A machine-learned model estimated all of the following values to approximate the stated functional; they are not calculations or measurements. Some random noise has been added.

The interfacial segregation energy (energy at the preferred interface site, taking the semiconductor interior as zero) that ML-r2SCAN assigns to Ni at an interstitial site at the interface of Ge(001) with an overlayer of ZrAg (remark: an idealized interface) is -1.95 eV.
Next is a pair of adjacent defects in CdTe comprising the Cl_Te substitutional defect and Hf substituting for Cd, where ML-HSE06 puts the neutral-state binding energy at 0.3 eV.
Result for the As-on-P substitution and the F_P substitutional defect on neighbouring sites in zinc-blende InP, ML-HSE06 level, association energy (energy released on pairing, with all species neutral): 0.58 eV.
The predicted relaxed work of separation (cost per unit area of detaching the film, with the impurity on the more favourable face) for the interface between Li(110) and ζ-Fe2N-type Mo2C(111) containing F at an areal density of 13.3 nm^-2 (remark: this method has passed no lab check, and failed one on pairs that react), using ML-r2SCAN+rVV10, is 1.9 J/m².
What does ML-r2SCAN+rVV10 give for the relaxed work of separation (impurity left on the energetically preferred surface) of the Au(001)/rutile-type IrO2(101) junction incorporating 1.0e15 H atoms per square centimetre (remark: this method has passed no lab check, and failed one on pairs that react)? 0.8 J/m².
The table lists the ML-r2SCAN bulk-to-interface segregation energy for In at a site normally held by Si located at the SiGe(001)/CaGe (CrB type) boundary (remark: an idealized interface) as -0.6 eV.
If you need the pair binding energy (energy of the isolated neutral defects minus that of the neutral pair) for monolayer MoS2 containing the Mo adatom and Ta at a site normally held by Mo as nearest neighbours, ML-HSE06 gives 2.2 eV.
Question: For the 1NN complex of a single Mn adatom with the Al adatom in monolayer WSe2, what is the binding energy (drop in energy from two distant neutral defects to one neutral pair) in ML-HSE06? Answer: 2.6 eV.
The ML-HSE06 result for the binding energy of Bi on the Ge sublattice in the first coordination shell of As occupying one Ge site in Ge (remark: all defects neutral) is 0.3 eV.
At the ML-HSE06 level, the pair stabilization energy (energy saved by combining two neutral defects into a neutral complex) for the nearest-neighbour configuration of Se substituting for Ge and substitutional W on the Ge site in SiGe is about 1.4 eV.
Note on a defect pair in bixbyite Y2O3 with one O atom in an interstitial position next to Fe at an interstitial site: neutral complex binding energy with ML-HSE06 is 4.4 eV.
The ML-HSE06 prediction for the binding energy (drop in energy from two distant neutral defects to one neutral pair) of a pair of adjacent defects in germanium comprising Nb on the Ge sublattice and one B atom in an interstitial position is about 1.7 eV.
When 4H-SiC containing a single Mo atom replacing Si and the H_C substitutional defect as nearest neighbours is treated with ML-HSE06, the pair dissociation energy (energy needed to split the neutral pair into isolated neutral defects) is about 1.9 eV.
